# Properties predicted by machine learning for real and hypothetical materials (not first-principles results)

When a-SiO₂-TiO₂-Al₂O₃-Y₂O₃ (molar ratio 62.4:20:9.4:8.2) is calculated with ML-r2SCAN with HSE06's shift (remark: a learned potential made the glass; this method failed a lab check), the predicted Tauc gap is 4.6 eV.